Learned estimates of DFT results for materials that may not exist.

compound  symmetry  functional  intensity reflection coefficient at 450 nm [%]
La2MgPd4Al3  P-4m2  ML-r²SCAN  45